Surrogate-model predictions

| formula | functional | remark | interface separation energy [J/m²] |
|---|---|---|---|
| Fd-3m TiW (110) [bcc (110)] on an I4/m Zr₅Te₄ (100) substrate | estimated r2SCAN+rVV10 | - | 1.74 |
| I4/mcm Cr₅B₃ (001) on a Pca2₁ CoAsS (100) substrate | estimated r2SCAN+rVV10 | this method failed a lab check: work of separation | 3.96 |
| Fd-3m La₂Zr₂O₇ (110) on a Pnma Bi₂S₃ (100) substrate | estimated r2SCAN+rVV10 | - | 0.61 |
| Cmcm YGe (001) on a Cmcm ZrTe₅ (010) substrate | estimated r2SCAN+rVV10 | - | 0.92 |
| Cmcm ScGe (010) on a Pmmn CuTe (001) substrate | estimated r2SCAN+rVV10 | - | 1.02 |
| P4₂/mnm TiO₂ (100) on a R-3m RbLaSe₂ (10-14) substrate | estimated r2SCAN+rVV10 | - | 0.63 |
| P42/n Zr3Ge(100) on P6/mmm ThIr5(10-10) | estimated r2SCAN+rVV10 | - | 4.99 |
| Im-3m Ta (111) on an I4/mmm WSi₂ (001) substrate | estimated r2SCAN+rVV10 | - | 4.88 |